# Properties predicted by machine learning for materials that may not exist (not calculations)

- DyPr$_{7}$Br$_{8}$O$_{8}$ (P$\bar{1}$), gallium interstitial ($\mathrm{Ga_{i}}$): an ML model of the study of a defect (r2SCAN+rVV10, against HSE06's band edges) (remark: further charges may be stable) defect formation energy for a midgap Fermi level, minimized over the allowed atomic chemical potentials 2.32 eV
- TaSi2 (Cccm), neutral Si vacancy, Si-rich: ML-r2SCAN formation energy E$_{f}$ 1.80 eV
- AlInP$_{2}$ (I$\bar{4}$2d), magnesium substituting for indium (MgIn): ML-DD-RSH-CAM (remark: further charges may be stable) acceptor level (0/-1) above E$_{v}$ 0.06 eV
- a-ZrO$_{2}$ covered by crystalline HfWC$_{2}$, with 4.5 interfacial O atoms per nm²: ML-r2SCAN (remark: a learned potential made the glass) work of separation with slabs frozen at the interface geometry 3.73 J m⁻²
- C$_{6}$H$_{8}$ClN$_{3}$O$_{5}$ (P$\bar{1}$): ML-r2SCAN+rVV10 average electron effective mass 7.2 m_e
- CaO(100) grown on BaSnO$_{3}$(110): ML-r2SCAN+rVV10 with HSE06 band edges VBO (CaO − BaSnO$_{3}$) 1.71 eV
- ZrMg$_{2}$Si$_{3}$ (Cmmm): ML-r2SCAN formation energy per atom -0.24 eV per atom
- SrIn$_{2}$P$_{2}$(0001) grown on Li$_{2}$Te(111): ML-r2SCAN+rVV10 with HSE06 band edges VBO (SrIn$_{2}$P$_{2}$ − Li$_{2}$Te) 1.56 eV
- KMoAs$_{2}$O$_{8}$ (C2/m): ML-r2SCAN+U formation energy per atom -1.71 eV per atom
- Ru$_{2}$Na$_{3}$SbO$_{6}$ (C2/m), calculated at 300 K: ML-r2SCAN+U κ$_{L}$ (isotopically pure) 10.3 W/m·K
- interface between Au$_{3}$In and InGaAs$_{2}$(110): ML-r2SCAN with HSE06 band edges (remark: this method failed a lab check) φ$_{Bn}$ 0.14 eV
- HgPb$_{2}$F$_{6}$ (Immm): ML-r2SCAN average electron effective mass 1.06 m_e